ML-r2SCAN+rVV10 gives the Ca(001)/TaB(111) interface (remark: this method failed a lab check) a W_sep of 2.07 J/m2.

ML-r2SCAN+rVV10 predicts that the V(110)/B-terminated HfB2(0001) interface (remark: this method failed a lab check) has a W_sep of 6.59 J/m2.

ML-r2SCAN+rVV10 gives the Ir(111)/β-gallia-structured Ga2O3(010) interface (remark: this method failed a lab check) a W_sep of 2.09 J/m2.

ML-r2SCAN+rVV10 predicts that the Pt3Sn(111)/baddeleyite-structured HfO2(001) interface (remark: this method failed a lab check) has a W_sep of 1.14 J/m2.

ML-r2SCAN+rVV10 gives the Sr(111)/YF3(001) interface (remark: this method failed a lab check) a W_sep of 0.85 J/m2.

ML-r2SCAN+rVV10 predicts that Pd(001) on SnO2(110) (rutile structure) (remark: this method failed a lab check) has a W_sep of 1.70 J/m2.

ML-r2SCAN+rVV10 gives the Na(110)/LaOCl(001) interface (remark: this method failed a lab check) a W_sep of 0.24 J/m2.

ML-r2SCAN+rVV10 gives the Fe(110)/RuO2(110) interface (remark: this method failed a lab check) a W_sep of 3.33 J/m2.